# Predictions of a model fitted to DFT for materials that may not exist

Formula	Space group	Functional	Single-crystal elastic constant C11 [GPa]
AlMg3Ti2	P63/mmc	ML-r2SCAN	140
IrMoNi6Ti5Ba	Cmmm	ML-r2SCAN	214
Sr2Sc6ZnNi5S4O31	P1	ML-r2SCAN+U	187
InAlSnF6	P3m1	ML-r2SCAN+rVV10	79